| formula | space group | method | spin-splitting energy ΔE (VB) [meV] |
|---|---|---|---|
| GeTeSe | P21/c, no. 14 | ML-r2SCAN + spin-orbit coupling | 0.00 |
| Ti4Ge(NbO4)6 | R-3, no. 148 | ML-r2SCAN + spin-orbit coupling | 0.00 |
| SOF2 | Pca21 | ML-r2SCAN + spin-orbit coupling | 0.04 |
| ordered Cs1.5Na0.5CrO4 | C2/c, no. 15 | ML-r2SCAN + spin-orbit coupling | 0.00 |
| H29C19BrN12 | P-1, no. 2 | ML-r2SCAN + spin-orbit coupling | 0.00 |
| BaRe2O8 | P-3m1 | ML-r2SCAN + spin-orbit coupling | 0.00 |
| Fr2K4TaAsH5 | P-1, no. 2 | ML-r2SCAN + spin-orbit coupling | 0.00 |
| Ga4GeO8 | C2/m | ML-r2SCAN + spin-orbit coupling | 0.00 |
| CsTcO4 | I41/amd | ML-r2SCAN + spin-orbit coupling | 0.00 |
| LiAl(HfO3)2 | Cmm2, no. 35 | ML-r2SCAN + spin-orbit coupling | 1.29 |
| Sb2OSe2 | C2/m, no. 12 | ML-r2SCAN + spin-orbit coupling | 0.00 |
| La2MoO4(TeO3)2 | C2/c, no. 15 | ML-r2SCAN + spin-orbit coupling | 0.00 |
| Cs2MgIn11Br15 | R-3c | ML-r2SCAN + spin-orbit coupling | 0.00 |
| HgGa2Te4 | I422, no. 97 | ML-r2SCAN + spin-orbit coupling | 0.04 |
| Cs3KOCl2 | Immm | ML-r2SCAN + spin-orbit coupling | 0.00 |
| FeBSe3 | Pnma | ML-r2SCAN + spin-orbit coupling | 0.00 |
| C28H36O2 | P-1, no. 2 | ML-r2SCAN + spin-orbit coupling | 0.00 |
| Au5H5NO3SZn | P21/c, no. 14 | ML-r2SCAN + spin-orbit coupling | 0.00 |
| Ca2P2O7 | C2/m, no. 12 | ML-r2SCAN + spin-orbit coupling | 0.00 |
| Sr8P5At | Fmm2 | ML-r2SCAN + spin-orbit coupling | 0.01 |
| LaInF6 | R-3m, no. 166 | ML-r2SCAN + spin-orbit coupling | 0.00 |
| BaYBS4 | Pc, no. 7 | ML-r2SCAN + spin-orbit coupling | 0.08 |
| In4NP3 | P-43m | ML-r2SCAN + spin-orbit coupling | 0.04 |
| CsH3As4O12 | P1, no. 1 | ML-r2SCAN + spin-orbit coupling | 0.29 |
| CsNaZrCl6 | P-31c | ML-r2SCAN + spin-orbit coupling | 0.00 |
| C16H18OSe | P-1, no. 2 | ML-r2SCAN + spin-orbit coupling | 0.00 |
| K3La3ZrO8 | R-3m, no. 166 | ML-r2SCAN + spin-orbit coupling | 0.00 |
| Ba2CaB6O12 | R3c, no. 161 | ML-r2SCAN + spin-orbit coupling | 0.08 |
| BaIn2Se4 | I422, no. 97 | ML-r2SCAN + spin-orbit coupling | 0.05 |
| Ba7Te3AtH8 | I4/mmm | ML-r2SCAN + spin-orbit coupling | 0.00 |
| Cs6Ga2SbP3 | Pnma | ML-r2SCAN + spin-orbit coupling | 0.00 |
| Sr3Ti4Nb4O21 | C2/c | ML-r2SCAN + spin-orbit coupling | 0.00 |